# Predictions of a model fitted to DFT for known or invented materials

formula; space group; theory; Debye temperature ΘD based on the mean phonon frequency ⟨ω⟩ [K]
Zn₂Cd₃TeSe₄; Imm2; ML-r²SCAN+rVV10; 246
AlZnAsS; R3m; ML-r2SCAN meta-GGA; 432
Cs₃Sc₂F₉ (cesium scandium fluoride); P6₃/mmc; ML-r²SCAN+U; 427
Er₂Al₃Si₂ (erbium aluminum silicide); C2/m; ML-r2SCAN meta-GGA; 418
MnTe₂O₄As₂F₁₂; Fdd2; ML-r²SCAN+U; 600
Sr₂TbGaS₅ (strontium terbium gallium sulfide); Cmc2₁; ML-r²SCAN+rVV10; 355
Ti₈Cr₇CoGe₈ (titanium chromium cobalt germanide); P4mm; ML-r2SCAN meta-GGA; 401
Na₂CdBr₄ (sodium cadmium bromide); Pnma; ML-r²SCAN+rVV10; 204
SeGe; F4̄3m; ML-r2SCAN meta-GGA; 258
Gd5AsPO12; Cc; ML-r²SCAN+U; 692
Cu₃In₂La₂Te₈H₆O₃₀; P4/mmm; ML-r²SCAN+rVV10; 948
NaGaRh₄O₈ (sodium gallium rhodium oxide); F4̄3m; ML-r2SCAN meta-GGA; 746